Surrogate-model predictions

Formula; Space group; System; Method; Remark; Result
bixbyite In2O3; -; S on O's site next to Si on O's site; estimated HSE06; shallow levels aren't counted; transition level for +6/+4 relative to the VBM 1.05 eV
wurtzite AlN; -; Fe on the Al sublattice and one Mn atom in an interstitial position on neighbouring sites; estimated HSE06; -; binding energy (positive if they attract) (Fe_Al(0) + Mn_i(0) → Fe_Al–Mn_i(0)) 1.44 eV
monoclinic ZrO2; P21/c; copper at a zirconium site paired with antimony at a zirconium site; ML-predicted HSE06; shallow levels aren't counted; transition level above valence band (-2/-4) 4.07 eV
Cu2O; Pn-3m; Y on Cu's site next to interstitial Be; ML-estimated HSE06; -; binding energy (positive if they attract) (between neutral defects) -0.14 eV